Approximate values from a learned model for possibly hypothetical materials.

BiF6Mg (space group P-31c) by ML-r²SCAN → rigidity modulus 24.8 GPa
CuGa2NV3 (space group Fd-3m) by ML-r²SCAN → rigidity modulus 117 GPa
Cu2CoSnSe4 (space group I-42m) by ML-r²SCAN → rigidity modulus 26.8 GPa
Mn4NbCo13Mo3 (space group F-43m) by ML-r²SCAN → rigidity modulus 84 GPa
MgRb2S4Si (space group Fddd) by ML-r²SCAN+rVV10 → rigidity modulus 8.8 GPa
double perovskite Ba2MoO6Zn by ML-r²SCAN+rVV10 → rigidity modulus 67 GPa
In31SbO48 (space group R3) by ML-r²SCAN → rigidity modulus 64 GPa
manganese ditelluride (MnTe2) (space group Pnnm) by ML-r²SCAN+rVV10 → rigidity modulus 24.3 GPa
As2In3Sb (space group Cmc2_1) by ML-r²SCAN+rVV10 → rigidity modulus 25.0 GPa
O5SnTa4 (space group R-3m) by ML-GGA-PBEsol → rigidity modulus 111 GPa
Mg3Pb (space group Pm-3m) by ML-r²SCAN → rigidity modulus 17.4 GPa
SSe2Y3 (space group Immm) by ML-r²SCAN+rVV10 → rigidity modulus 43.0 GPa